Estimates, from a fitted model

# ML-estimated resistivity [μΩ cm]; ML-estimated Debye characteristic temperature [K]; ML-estimated bulk modulus B [GPa]; ML-estimated Young's modulus [GPa]
FeLaSb<sub>3</sub>: 160, 240, 77, 99
Ni<sub>0.06</sub>Co<sub>0.94</sub>Te<sub>1.77</sub>: 90, 260, 76, 98
Ta<sub>4</sub>V<sub>2</sub>Si<sub>5</sub>: 90, 470, 218, 328
Zr<sub>4</sub>Rh<sub>2</sub>S: 290, 220, 146, 125
NaAl<sub>0.97</sub>Ga<sub>0.03</sub>Si: 1900, 370, 41.5, 54
LuGe<sub>2</sub>Sn: 31, 240, 77, 86
Mg6VBi2: 150, 230, 47.3, 59
YCrAsSi: 350, 370, 97, 144